Approximate values: calculated results with some random noise added.

Approximate r²SCAN (Ansatz, on VASP's structure) shift of the electron barrier for substitutional P on Si site 1 (4 Ti and 1 Si neighbors) in the film of the amorphous Ti$_{0.50}$Si$_{0.50}$/Si contact (sample 1): 0.1 eV.
In this work, the metastable transition level below conduction band (-1/-2) for In at the Hf position in ferroelectric orthorhombic hafnium(IV) oxide at the approximate DFT-HSE06 level is about -0.11 eV.
The entry for the Ga$_{0.9375}$Al$_{0.0625}$As/Ga$_{0.75}$In$_{0.25}$As interface, (001) orientation, at the in-plane lattice constant of GaAs records the approximate HSE06 + spin-orbit coupling electron barrier from the first layer into the second as about -0.28 eV.
This section concerns Zr on La's site next to a vacancy of La in hexagonal La2O3 (P-3m1) (remark: the host may rearrange around Zr_La–v_La(0)), whose metastable transition level below conduction band (0/-1) in approximate DFT-HSE06 is 3.14 eV.
Within approximate DFT-r2SCAN, the lowest energy found relative to the nearest pair (charge +2, 5.67 Å apart) for the Se-S pair (Se$_\text{As}$–S$_\text{As}$) in GaAs (gallium monoarsenide) comes to about 0.0 eV.
For a system consisting of Cu alloyed with I (T = 800 K), the approximate DFT-r2SCAN free energy of segregation to grain boundaries is about -1.22 eV.
Here the migration barrier (within the (1 1 0) plane) for Ge-vacancy-assisted migration of Ge-site Y in rutile germanium(IV) oxide (-5 charge state) (remark: The guest and the vacancy have formal charges of one sign, so they may repel, and be kept together only by the definition) is given by approximate DFT-r2SCAN as about 2.79 eV.
The table lists the approximate DFT-r2SCAN shift of the band offsets (Ge less Si) for Sn in place of Ge or Si at the interface of Ge on Si(001) (1.69×10¹⁴ per cm²) as about -0.02 eV.
Checked the approximate DFT-HSE06 binding energy (positive if they attract) (between neutral defects) for the Sc-C pair (Sc$_\text{Hf}$–C$_\text{O}$) in HfZrO$_4$ (hafnium zirconate) (Pc, ordered alloy phase) and got about 3.45 eV.
Density functional theory with approximate DFT-r2SCAN puts the segregation energy (from the interior of Si0.5Ge0.5) for interstitial Br at the Si$_{0.5}$Ge$_{0.5}$/Ge(001) interface (2D concentration of 1.55×10¹⁴ atoms per cm²) (remark: the alloy is an ordered stand-in) at 0.0 eV.
Evaluating the transition level above valence band (+2/+1) for C on O's site next to C on O's site in beta-Ga2O3 (C2/m) with approximate DFT-HSE06 gives 3.18 eV.
Based on approximate DFT-HSE06, the metastable transition level above valence band (-2/-3) for the Ca-Ca pair (Ca$_\text{Zr}$–Ca$_\text{Zr}$) in monoclinic zirconium(IV) oxide (remark: the host may rearrange around Ca_Zr–Ca_Zr(-2)) is estimated at 2.10 eV.
The approximate DFT-r2SCAN functional places the segregation energy (from the interior of Ge) for C substituting for Ge or Si at the interface of Ge grown on Si$_{0.25}$Ge$_{0.75}$(001) (2D concentration of 1.59×10¹⁴ atoms per cm²) (remark: the alloy is an ordered stand-in) at -0.12 eV.
System: the Ga-F pair (Ga$_\text{Zn}$–F$_\text{O}$) in ZnO (zinc monoxide); functional: approximate DFT-HSE06; binding energy (positive if they attract) (Fermi level at mid-gap): about -1.18 eV.
In the case of Sb migration by the interstitial mechanism in ZnO (P63mc, wurtzite, charge +3) (remark: In r2SCAN a form with the displaced host atom further from the guest, or the host further rearranged, lies up to 0.3 eV below the lowest compact form), the migration barrier (within the (0 0 1) plane) from approximate DFT-HSE06 is 0.95 eV.
